Machine-learning estimates, not calculations

SrGa4(112)/ScAuSn(110) | ML-r2SCAN+rVV10 (remark: this method failed a lab check: work of separation) | work of separation 1.83 J/m²
zinc diselenide (110)/lead selenide (100) | ML-r2SCAN+rVV10 | work of separation 0.47 J/m²
silicon carbide (110) [F-43m]/dicopper tin trisulfide (010) | ML-r2SCAN+rVV10 | work of separation 1.8 J/m²
Nb5Ge3(101)/lanthanum niobate (010) | ML-r2SCAN+rVV10 (remark: this method failed a lab check: work of separation) | work of separation 1.68 J/m²
Im-3m Li(100) on P4132 Ta3Al2C(100) | ML-r2SCAN+rVV10 | work of separation 2.47 J/m²
indium arsenide (100)/barium bismuthate (111) | ML-r2SCAN+rVV10 | work of separation 1.34 J/m²
film of gold(001) on Ca-ended orthorhombic perovskite-structured calcium titanate (010) | ML-r2SCAN+rVV10 (remark: this method failed a lab check: a work of adhesion's change between two substrates) | work of separation 0.94 J/m²
ScPt(110)/YbPd(111) | ML-r2SCAN+rVV10 | work of separation 2.54 J/m²
Ta2AlC(0001)/hafnium triselenide (001) | ML-r2SCAN+rVV10 (remark: this method failed a lab check: work of separation) | work of separation 2.87 J/m²
Fm-3m Ag(100) on P-421m BaTe3(100) | ML-r2SCAN+rVV10 (remark: this method failed a lab check: work of separation) | work of separation 1.12 J/m²
film of zinc(0001) on C49-structured hafnium disilicide (101) | ML-r2SCAN+rVV10 (remark: this method has passed no lab check, and failed one on pairs that react) | work of separation 1.78 J/m²
Ti2AlN(10-10)/erbium(0001) | ML-r2SCAN+rVV10 | work of separation 2.29 J/m²
film of Al3Sc(111) on ilmenite-structured zinc metatitanate (0001) | ML-r2SCAN+rVV10 (remark: this method failed a lab check: a work of adhesion's change between two substrates) | work of separation 1.28 J/m²
copper dialuminide (110)/manganese bismuth (10-10) | ML-r2SCAN+rVV10 | work of separation 1.26 J/m²
ScRh3(100)/scandium disilicate (110) | ML-r2SCAN+rVV10 (remark: this method failed a lab check: work of separation) | work of separation 1.46 J/m²
chromium aluminum carbide (10-10)/scandium monosilicide (010) | ML-r2SCAN+rVV10 | work of separation 1.79 J/m²
Y(0001) on TiSi-ended Ti5Si3(0001) (Mn5Si3 structure) | ML-r2SCAN+rVV10 (remark: this method has passed no lab check, and failed one on pairs that react) | work of separation 2.87 J/m²
NbGa3(101)/rubidium azide (100) | ML-r2SCAN+rVV10 (remark: this method failed a lab check: work of separation) | work of separation 0.82 J/m²
P3221 SiO2(10-10) on Pnma SrCaGe(001) | ML-r2SCAN+rVV10 | work of separation 2.52 J/m²
Fm-3m Li2O(111) on P63/mmc Li3P(0001) | ML-r2SCAN+rVV10 | work of separation 0.62 J/m²
film of bismuth(0001) on matlockite-structured lanthanum oxychloride (001) | ML-r2SCAN+rVV10 (remark: this method failed a lab check: a work of adhesion's change between two substrates) | work of separation 0.27 J/m²
PdCu3(110)/LiC(011) | ML-r2SCAN+rVV10 (remark: this method failed a lab check: work of separation) | work of separation 2.06 J/m²
ruthenium aluminide (110)/Nb3Si2(110) | ML-r2SCAN+rVV10 | work of separation 4.59 J/m²
hafnium diboride (0001)/HgCdTe2(100) [zincblende (110)] | ML-r2SCAN+rVV10 (remark: this method failed a lab check: work of separation) | work of separation 2.52 J/m²
film of strontium(001) on rock salt-structured potassium chloride (110) | ML-r2SCAN+rVV10 (remark: this method failed a lab check: a work of adhesion's change between two substrates) | work of separation 0.36 J/m²
P3221 SiO2(10-11) on Pm-3m Ca3SnO(110) | ML-r2SCAN+rVV10 | work of separation 2.79 J/m²
film of gallium(010) on ZrO2-ended cubic perovskite-structured barium zirconate (001) | ML-r2SCAN+rVV10 (remark: this method failed a lab check: a work of adhesion's change between two substrates) | work of separation 0.8 J/m²
bismuth iridate (111)/indium monotelluride (111) | ML-r2SCAN+rVV10 | work of separation 1.51 J/m²
Gd2BiO2(101)/cadmium(0001) | ML-r2SCAN+rVV10 | work of separation 0.7 J/m²
Nb(110) on V-ended V3Si(001) (A15 structure) | ML-r2SCAN+rVV10 (remark: this method has passed no lab check, and failed one on pairs that react) | work of separation 4.23 J/m²
zirconium dodecaboride (110)/zinc telluride (110) | ML-r2SCAN+rVV10 (remark: this method failed a lab check: work of separation) | work of separation 1.34 J/m²
chromium antimonide (0001)/tantalum tetratelluride (100) | ML-r2SCAN+rVV10 | work of separation 1.33 J/m²